Calculated results with some random noise added

With approximate DFT-HSE06, we obtain for a cadmium dopant on a gallium site next to a vacant gallium site in cubic GaP (remark: Cd_Ga–v_Ga can rearrange into a lower defect; v_Ga can rearrange into a lower defect) a pair binding energy (isolated defects minus complex) for (Cd_Ga-Va_Ga)³⁻ formed from Cd_Ga⁻ + Va_Ga²⁻ of -0.62 eV. Calculations on a lithium dopant on a gallium site next to a tin dopant on a gallium site in monoclinic Ga₂O₃ with approximate DFT-HSE06 yield a pair binding energy (isolated defects minus complex) for Fermi level at the host's own trapped hole's level of 0.23 eV. Calculations on oxygen-vacancy-assisted migration of oxygen-site carbon in rutile TiO₂ (space group P4₂/mnm, tetragonal) (neutral charge state) with approximate DFT-r2SCAN (remark: The test that the top is a first-order saddle didn't settle) yield an Em (3D) of 1.33 eV. Calculations on Cl on S's site next to Ta on W's site in 2H-WS2 (space group P63/mmc) with approximate DFT-HSE06 yield a pair binding energy (isolated defects minus complex) for EF at midgap of 0.36 eV. With approximate DFT-HSE06, we obtain for La on Hf's site next to Zr on Hf's site in monoclinic HfO2 (space group P21/c) (remark: the host may rearrange around La_Hf(+1)) a pair binding energy (isolated defects minus complex) for (La_Hf-Zr_Hf)⁺ formed from La_Hf⁺ + Zr_Hf⁰ of 0.24 eV. With approximate DFT-HSE06, we obtain for a boron dopant on a gallium site next to a selenium dopant on an arsenic site in zinc blende GaAs (space group F4̄3m, cubic) (remark: at or just beyond a band edge in HSE06) a transition level ε(0/+) measured from the VBM of 1.46 eV. Calculations on C on O's site next to C on O's site in alpha-quartz SiO2 (space group P3221) with approximate DFT-HSE06 (remark: the host may rearrange around C_O–C_O(+2)) yield a transition level ε(0/2+) measured from the VBM of 1.76 eV. With approximate DFT-HSE06, we obtain for a vacant oxygen site next to hydrogen in an interstitial position in monoclinic ZrO₂ (space group P2₁/c, monoclinic) (remark: the atom fills the vacancy) a transition level ε(+/3+) measured from the VBM of 2.37 eV.